Estimates for ideal, clean interfaces

Crystal & Functional & Remark & Work of separation [J/m²] \\
\hline
I4/mmm Pa(110) on F-43m ZnSe(110) & ML-r2SCAN+rVV10 & this method failed a lab check: work of separation & 1.99 \\
Pnma PbBr2(100) on F-43m BP(110) & ML-r2SCAN+rVV10 & - & 0.44 \\
monoclinic NdSe$_{2}$(100)/cubic SrTiO$_{3}$(100) & ML-r2SCAN+rVV10 & - & 0.91 \\
P-6m2 LiPd(10-11) on P21/c MoO2(010) & ML-r2SCAN+rVV10 & - & 1.79 \\